Surrogate-model predictions

When face-centered cubic Pb(110) on top of NaCl-type InTe(111) is calculated with surrogate r2SCAN+rVV10, the work of separation per unit area is 0.75 J m-2.

We ran surrogate r2SCAN+rVV10 on the Zr(0001)–MoC(10−10) (tungsten carbide structure) interface (remark: this method has passed no lab check, and failed one on pairs that react) and found that its interface separation energy is 5.68 J m-2.

When CsCl-type TiTc(111) on top of cubic Laves phase MgCu2(111) is calculated with surrogate r2SCAN+rVV10, the work of separation per unit area is 3.48 J m-2.

We ran surrogate r2SCAN+rVV10 on tetragonal Sn(101) on top of orthorhombic BaPdS2(010) (remark: this method failed a lab check: work of separation) and found that its work of separation per unit area is 0.76 J m-2.

When Fd-3m YIr2(110) on P63/mcm Ti5Si3(10-11) is calculated with surrogate r2SCAN+rVV10, the work of separation per unit area is 4.91 J m-2.

We ran surrogate r2SCAN+rVV10 on cubic C(100) on top of rhombohedral NdAlO3(11-20) and found that its work of separation per unit area is 1.82 J m-2.

We ran surrogate r2SCAN+rVV10 on tetragonal W2B(211) on top of hexagonal LiO(10-10) (remark: this method failed a lab check: work of separation) and found that its work of separation per unit area is 2.8 J m-2.

When cubic PtSn2(110) on top of full-Heusler Co2FeAl(110) is calculated with surrogate r2SCAN+rVV10, the work of separation per unit area is 2.74 J m-2.